Learned estimates of DFT results for possibly hypothetical materials (not simulated directly):

With ML-r²SCAN, we obtain for Cs2Sn2Si2O7 (P-3m1) a conduction-band effective mass of 0.7 m0.

With ML-r²SCAN, we obtain for monoclinic Ni12Sr2Ge3O20 (Cm, No. 8) a conduction-band effective mass of 0.5 m0.